Machine-learning estimates, not calculations

ML-estimated r2SCAN gives vacancy-assisted S on F sites (with V_F), q = 0 in YF3 (orthorhombic) a migration enthalpy of 1.13 eV.
ML-r2SCAN predicts that Au migration by the vacancy mechanism in Ge (Fd-3m) (diamond-cubic, on Ge's site, paired with a vacancy of Ge, charge +1) has a migration barrier of 0.94 eV.
ML-r2SCAN predicts that vacancy-assisted S on Se sites (with V_Se) carrying total charge +2 in zinc-blende ZnSe has an activation energy for migration of 1.54 eV.
estimated HSE06 gives C on Mg moving with a neighbouring V_Mg [0] in MgO (rock-salt) a migration barrier of 2.94 eV.
surrogate r2SCAN predicts that vacancy-assisted Bi on C sites (with V_C) with charge -2 in C (diamond-cubic) has a migration energy of 9.5 eV.
estimated HSE06 gives migration of interstitial Sb in GeO2 (P42/mnm) (rutile, charge +5) a rate-limiting migration barrier of 1.96 eV.
ML-estimated r2SCAN gives As on the Si site paired with a Si vacancy, q = +2 in SiC (P63mc) (4H) a kinetic barrier to long-range diffusion of 6.02 eV.
ML-predicted HSE06 gives Si migration by the interstitial mechanism in La2O3 (P-3m1) (hexagonal, charge +2) a migration enthalpy of 1.62 eV.
surrogate HSE06 gives B atom at an interstitial site in charge state +3 in Cu2O (Pn-3m) (cuprite) a migration enthalpy of 0.96 eV.
estimated r2SCAN predicts that interstitial Sb diffusion in Si (Fd-3m) (diamond-cubic, charge -1) has a migration barrier of 0.91 eV.
estimated r2SCAN gives mobile interstitial Ge in the +2 charge state in SrTiO3 (tetragonal) a diffusion barrier of 0.95 eV.
ML-estimated HSE06 predicts that interstitial Cu atoms in the +2 charge state in HfZrO4 (ordered ferroelectric) has a migration energy of 1.75 eV.
ML-predicted r2SCAN predicts that Cl_O + V_O complex in the +1 charge state in tetragonal ZrO2 has a migration energy of 2.43 eV.
ML-predicted r2SCAN gives palladium migration by the interstitial mechanism in GaAs (F-43m) (zinc-blende, charge 0) a rate-limiting migration barrier of 0.3 eV.
surrogate HSE06 predicts that Mn_int in charge state 0 in anatase TiO2 has a migration enthalpy of 0.94 eV.
ML-predicted r2SCAN gives the 0 state of the Te_F–V_F complex in fluorite CaF2 a kinetic barrier to long-range diffusion of 2.3 eV.